| compound | space group | case | method | remark | result |
|---|---|---|---|---|---|
| Fe6Al2MnSi3 | R-3m | - | ML-r2SCAN meta-GGA | - | ε′(633 nm) 9 |
| LiYAs2O7 | P21 | - | ML-r2SCAN meta-GGA | - | birefringence δ 0.03 |
| Ta2ZnSi | P4/mmm | - | ML-r2SCAN meta-GGA | - | maximum ρλ over the transport axes 22 ×10⁻¹⁶ Ω m² |
| Nb2CuPdC | P4/mmm | - | ML-r2SCAN meta-GGA | - | mean imaginary dielectric constant ε₂ due to interband transitions at wavelengths of 800 to 2500 nm 30 |
| Sn10AgGa6Sc10 | P3m1 | - | ML-r2SCAN meta-GGA | - | cohesive energy of the solid 4.0 eV per atom |
| Ga3Sc2SbO10 | P2/c | temp. 300 K | ML-r2SCAN meta-GGA | - | specific-heat-weighted anharmonic phonon linewidth in percent of frequency 1.6 |
| Sr2MgSi2O7 | C2/c | - | ML-r2SCAN meta-GGA | - | maximum IR mode intensity 1103 km/mol |
| NiMnSb(110) [F-43m]/TiN(100) [Fm-3m] | - | - | ML-r²SCAN+rVV10 | - | work function difference (film minus the substrate) 1.8 eV |
| amorphous SiO2-HfO2-B2O3-GeO2 (35.8 mol% HfO2, 15.6 mol% GeO2 and 11.7 mol% B2O3, balance SiO2) | - | - | ML-r²SCAN+rVV10 | a learned potential made the glass | avg. CN of cations 4.4 |
| CrNbRh2 | P4/mmm | - | ML-r2SCAN meta-GGA | - | solar absorptance at zero transmittance 36 % |
| Sc3AsP2 | P-3m1 | - | ML-r2SCAN meta-GGA | - | Im(ε) at 633 nm 14 |
| Al2RhLi | Pbcn | - | ML-r2SCAN meta-GGA | - | T_vis of a 10 nm film 45 % |
| amorphous TeO2-Nb2O5-TiO2 (24.2 mol% Nb2O5 and 22.4 mol% TiO2, balance TeO2) | - | - | ML-r²SCAN with HSE06's shift | a learned potential made the glass; this method failed a lab check | index of refraction (n) for 633 nm light 2.21 |
| Sc2Al2In | Immm | - | ML-r2SCAN meta-GGA | - | DFT+SOC formation energy -0.5 eV per atom |
| Si8Ni3Ir3Ru5Rh | Pm-3m | neutral silicon vacancy defect, Si-rich limit | ML-r2SCAN meta-GGA | - | change in total magnetic moment 0.0 Bohr magnetons |
| AuSn4(001) [Ccce]/CoSb3(110) [Im-3] | - | - | ML-r²SCAN+rVV10 with HSE06 band edges | this method failed a lab check | p-SBH 0.1 eV |